Machine-learning estimates, not calculations

L10 MnPt(101)/tetragonal SnO2(101) junction | ML-r²SCAN+rVV10 (remark: this method failed a lab check: work of separation) | ideal work of separation 2.47 J m-2
C49 ZrSi2(010)/α-B6O(01-12) junction | ML-r²SCAN+rVV10 (remark: this method failed a lab check: work of separation) | ideal work of separation 3.76 J m-2
monoclinic Al2O3(100)/cubic SnTe(100) junction | ML-r²SCAN+rVV10 | ideal work of separation 0.31 J m-2
Cmcm Pd3S(001) on P42/mnm IrO2(100) | ML-r²SCAN+rVV10 | ideal work of separation 1.94 J m-2
hexagonal ScB2(11-20)/monoclinic Gd3BiO3(001) junction | ML-r²SCAN+rVV10 (remark: this method failed a lab check: work of separation) | ideal work of separation 1.57 J m-2
Pm-3m ZrRu(100) on P4/mmm FePd(101) | ML-r²SCAN+rVV10 | ideal work of separation 3.86 J m-2
β-Mn-type Mo3Al2C(110)/tetragonal CuAlSe2(110) junction | ML-r²SCAN+rVV10 (remark: this method failed a lab check: work of separation) | ideal work of separation 1.86 J m-2
R-3m B13C2(01-15) on P4/nmm ThOTe(001) | ML-r²SCAN+rVV10 (remark: this method failed a lab check: work of separation) | ideal work of separation 0.99 J m-2
P63/m Si3N4(10-10) on R-3m RbLaS2(0001) | ML-r²SCAN+rVV10 | ideal work of separation 0.65 J m-2
hexagonal Ti5Si3(0001)/trigonal SnS2(0001) junction | ML-r²SCAN+rVV10 (remark: this method failed a lab check: work of separation) | ideal work of separation 3.89 J m-2
P63/mmc Pt2B(10-10) on Fm-3m LiI(110) | ML-r²SCAN+rVV10 (remark: this method failed a lab check: work of separation) | ideal work of separation 0.64 J m-2
trigonal Sc2C(10-10)/cubic Nb3Pt(110) junction | ML-r²SCAN+rVV10 | ideal work of separation 3.5 J m-2